Output of a DFT surrogate for real and hypothetical materials (not calculations).

ML-DFT (r2SCAN) gives the Sc3Mn3Ga8 (130) surface [Immm] an electron work function of 4.13 eV.